Surrogate-model predictions

ML-estimated HSE06 gives the Br_O-Sr_Hf pair in m-HfO2 a binding energy in the neutral charge state of 5.14 eV.